amorphous Fe70Co13Hf13B4 was studied in ML-r2SCAN meta-GGA (remark: a learned potential made the glass), where its formation energy relative to the pure elements equals 0.04 eV atom⁻¹.

Within ML-r2SCAN meta-GGA, CsAl2F7 [P2/m] is found to have an electron effective mass of 0.56 m₀.

Within ML-DD-RSH-CAM, V_O in Rb5Y2Si4O13F [P21/m] (remark: further charges may be stable) is found to have a (+1/0) donor level above the valence band of 4.68 eV.

the Fr2KVF6(01-12) surface [R-3m] was studied in ML-r2SCAN+U+rVV10, where its ionization potential (IP) equals 3.22 eV.

the ScRuSn2(001) surface [I4/mmm] was studied in ML-r2SCAN meta-GGA, where its work function Φ equals 4.52 eV.

the Ti3CrC(131) surface [P2/m] was studied in ML-r2SCAN meta-GGA, where its surface formation energy equals 2.12 J/m².

tetragonal CoSn2 (100) on a sillenite Bi12GeO20 (110) substrate was studied in ML-r2SCAN+rVV10 (remark: this method failed a lab check), where its work of separation per unit area equals 0.69 J/m².

Sr4As2O [Cmc21] was studied in ML-HSE06 hybrid DFT, where its estimated band gap equals 1.76 eV.

MgHg3As8P8 [P-1] was studied in ML-r2SCAN meta-GGA, where its static dielectric constant κ equals 15.6.

Within ML-r2SCAN meta-GGA, CoGeSbMo [P-6m2] is found to have an E_form of 0.04 eV atom⁻¹.

Li2Cr2SiO6 [C2/m] was studied in ML-r2SCAN meta-GGA, where its hole mass equals 7.6 m₀.

Within ML-r2SCAN meta-GGA, Ta in the Al matrix (T = 750 K) is found to have a free energy of solute segregation to grain boundaries of -0.31 eV.